Estimated by a model fitted to DFT

formula	theory	remark	interface separation energy [J m-2]
NdGa₂ (0001) on AgAlTe₂ (101)	ML-r²SCAN+rVV10	this method failed a lab check: work of separation	1.67
C2/m Nb2Se(001) on Fm-3m HfC(100)	ML-r²SCAN+rVV10	-	1.67
Ni₃Si (111) on HoN (100)	ML-r²SCAN+rVV10	this method failed a lab check: work of separation	2.07
Ba₂ZrS₄ (001) on AgSbF₆ (100)	ML-r²SCAN+rVV10	-	0.91